{"formula": "cubic Nb3Sn(111)/rhombohedral Al2O3(0001) junction", "xc": "ML-r²SCAN+rVV10", "dipole potential step across the interface [eV]": 0.54}